Rough figures, taken from calculations and perturbed at random

With approximate HSE06, we obtain for Al on Hf's site next to Zr on Hf's site in monoclinic HfO2 (P21/c) a pairing energy for (Al(Hf)-Zr(Hf))⁻ formed from Al(Hf)⁻ + Zr(Hf)⁰ (positive if bound) of 0.06 eV.
Calculations on Ca on Ga's site next to Mn on Ga's site in wurtzite GaN (P63mc) with approximate HSE06 yield a pairing energy for Fermi level at the conduction band minimum (positive if bound) of -0.68 eV.